Estimates, from a fitted model

# ML-estimated band gap E_g [eV]; ML-estimated thermal conductivity [W/(m K)]; ML-estimated ε_0
Al₁₂.₉Ga₀.₁Rb₃S₂₁ [Cm] = 3.87, 1.57, 8.9
Zn2Ga4OsSe10 = 1.88, 1.70, 10.7
RbDy(TeO3)2 = 3.53, 1.19, 11.3
NiO₅Sm₂Sr = 2.45, 2.37, 21.1
Os₀.₉₄Ti₀.₀₆Si₂ = 0.66, 10.7, 31.6
Br₄Cs₂I₂S = 1.92, 0.456, 8.2
Ba₂O₅Y₂ = 4.85, 1.94, 19.2
CaTaO₂C₀.₀₃N₀.₉₇ [I4/mcm] = 2.27, 4.11, 79